crystal & symmetry & functional & remark & estimated E$_{gap}$ [eV] \\
\hline
CsNb$_{2}$O$_{4}$(AsO$_{4}$) & No. 14 & ML-G0W0 with spin-orbit coupling & - & 5.5 \\
Ti$_{3}$V$_{2}$RhO$_{12}$ & No. 3 & ML-HSE06 hybrid DFT & - & 1.7 \\
Ca$_{9}$Mg$_{4}$CdTe$_{2}$S$_{12}$ & No. 5 & ML-evGW0 & - & 3.8 \\
Ba$_{2}$ZnSnS$_{5}$ & No. 36 & ML-HSE06 hybrid DFT & - & 1.3 \\
Y$_{6}$IrO$_{12}$ & No. 148 & ML-HSE06 hybrid DFT & - & 2.2 \\
Sr2SiGePd2 & P321 & ML-HSE06 hybrid DFT & - & 0.0 \\
Ba$_{5}$SiBi$_{2}$ & No. 62 & ML-HSE06 hybrid DFT & - & 0.7 \\
K$_{3}$AsS$_{4}$ & No. 62 & ML-HSE06 hybrid DFT & - & 3.3 \\
Au$_{6}$CeHf$_{2}$N$_{6}$ & No. 147 & ML-HSE06 hybrid DFT & - & 0.1 \\
CoB$_{4}$O$_{7}$ & No. 11 & ML-GW (G0W0@r2SCAN) & - & 4.9 \\
Ni$_{5}$GeSe$_{2}$ & No. 139 & ML-HSE06 hybrid DFT & - & 0.0 \\
Al$_{2}$SbRhO$_{6}$ & No. 4 & ML-HSE06 hybrid DFT & - & 3.0 \\
RbCd(ZrO$_{3}$)F & No. 188 & ML-HSE06 hybrid DFT & - & 4.4 \\
GdCoO$_{3}$ & No. 167 & ML-DD-r2SCANH with spin-orbit coupling & - & 2.6 \\
FrGdHgSe$_{3}$ & No. 63 & ML-HSE06 hybrid DFT & - & 2.2 \\
Mg4ZrN4 & P2/c & ML-HSE06 hybrid DFT & - & 2.5 \\
Zn$_{4}$ReN$_{5}$ & No. 82 & ML-HSE06 hybrid DFT & - & 2.2 \\
Ca$_{4}$HfO$_{6}$ & No. 167 & ML-HSE06 hybrid DFT & - & 5.6 \\
Na$_{3}$Mg$_{2}$NpSe$_{6}$ & No. 12 & ML-HSE06 hybrid DFT & - & 1.4 \\
Th$_{2}$Ta$_{2}$O$_{9}$ & No. 20 & an ML model of an optimally tuned hybrid with spin-orbit coupling & - & 5.4 \\
Cu$_{2}$NiRuPtO$_{7}$ & No. 2 & ML-DD-RSH-CAM & - & 1.9 \\
rhombohedral RbLuSi₄H₆OsRu₂ & R3̄ & ML-HSE06 hybrid DFT & - & 1.7 \\
YBO$_{3}$ & No. 4 & ML-HSE06 hybrid DFT & - & 6.8 \\
Ge$_{4}$TeSe$_{3}$ & No. 160 & ML-HSE06 hybrid DFT & - & 0.4 \\
PoMoO$_{3}$ & No. 1 & ML-HSE06 hybrid DFT & - & 0.0 \\
Fr$_{2}$Hg$_{3}$S$_{4}$ & No. 72 & ML-HSE06 hybrid DFT & - & 2.8 \\
RuTe$_{7}$Se$_{32}$ & No. 1 & ML-HSE06 hybrid DFT & - & 1.0 \\
MgZn5BeGa10GeO24 & Cm & ML-HSE06 hybrid DFT & - & 3.9 \\
FrZnSn$_{3}$F$_{9}$ & No. 4 & ML-HSE06 hybrid DFT & - & 4.7 \\
Sm$_{32}$PN$_{31}$ & No. 8 & ML-HSE06 hybrid DFT & 4f levels left out & 0.9 \\
CuBiAs$_{2}$O$_{7}$ & No. 5 & ML-HSE06 hybrid DFT & - & 2.3 \\
C4H11GaN2S2 & P21/c & ML-HSE06 hybrid DFT & - & 5.0 \\